HgGeSe₂ [P6̄m2] / ML-r2SCAN+rVV10 / incompressibility: 25.7 GPa
Lu₃O₃N [R3m] / ML-r2SCAN / incompressibility: 161 GPa
W₂HoKO₈ [C2/c] / ML-r2SCAN / incompressibility: 104 GPa
BaPaO2(MoO4)F [P21/c] / ML-r2SCAN / incompressibility: 62 GPa
GeP [Fm3̄m] / ML-r2SCAN / incompressibility: 100 GPa
Al₈Ir₄Y₃ [Fm3̄m] / ML-r2SCAN / incompressibility: 145 GPa
Al₃ZnY₂ [R3̄m] / ML-r2SCAN / incompressibility: 83 GPa
Ti₇V₅Sb₅Pt₄ [P6₃mc] / ML-PBEsol / incompressibility: 164 GPa
Ga₂Cd₃Te₄Se₂ [P1̄] / ML-r2SCAN+rVV10 / incompressibility: 32.5 GPa
Au6H4CaN2O5 [P21/c] / ML-r2SCAN+rVV10 / incompressibility: 52 GPa
MgMnTe2 [R3m] / ML-r2SCAN+rVV10 / incompressibility: 40.5 GPa
Tb₄N₂O₃ [I4mm] / ML-r2SCAN / incompressibility: 141 GPa
TcHg₇Mg₇AgSe₈S₈ [Pm] / ML-r2SCAN+rVV10 / incompressibility: 53 GPa
CrAuHf₆ [Cmmm] / ML-r2SCAN / incompressibility: 115 GPa
Fe₁₉Sr₅P₁₂ [P6̄2m] / ML-r2SCAN / incompressibility: 92 GPa
Ni₂Cu₂MgGe₄ [P4/nmm] / ML-r2SCAN / incompressibility: 112 GPa